Within ML-r2SCAN and r2SCAN+rVV10, SnICl (space group Pnma) is found to have a clamped-ion dielectric permittivity ε(∞) of 6.04.